# Machine-learning estimates for possibly hypothetical materials (not first-principles results)

Mg₂ScCSb (No. 123); ML-r2SCAN meta-GGA; room-temperature resistivity 35.9 micro-ohm cm